MgTe0.4375S0.5625/GaSb heterojunction on a (001) GaSb substrate
functional: ML-HSE06 + SOC
remark: this method failed a lab check
conduction band offset (second layer relative to the first layer): -0.5 eV